Estimated by a model fitted to DFT

Crystal	Symmetry	Case	Functional	Remark	Result
Si	-	complex of a substitutional F impurity and an interstitial H atom	estimated HSE06	shallow levels aren't counted	(1+/0) defect level below the bottom of the conduction band 0.5 eV
rutile TiO2	P42/mnm	Ca on Ti's site next to interstitial N	ML-HSE06	shallow levels aren't counted	(1-/2-) defect level below the bottom of the conduction band 1.4 eV